{"compound": "Pm-3m TbMg(100) on Pnnm FeAs2(010)", "method": "ML-r2SCAN+rVV10", "remark": "this method failed a lab check", "work of separation (WoS) [J m-2]": 3.2}
{"compound": "Fm-3m VN(100)/Fm-3m CaTe(100) stack", "method": "ML-r2SCAN+rVV10", "remark": "this method failed a lab check", "work of separation (WoS) [J m-2]": 0.6}
{"compound": "Pm-3m FeCo(110)/Fm-3m ZrO2(110) stack", "method": "ML-r2SCAN+rVV10", "remark": "this method failed a lab check", "work of separation (WoS) [J m-2]": 1.8}
{"compound": "Fd-3m ZnGa2O4(111)/Pm-3m BaZrO3(100) stack", "method": "ML-r2SCAN+rVV10", "remark": "this method failed a lab check", "work of separation (WoS) [J m-2]": 2.4}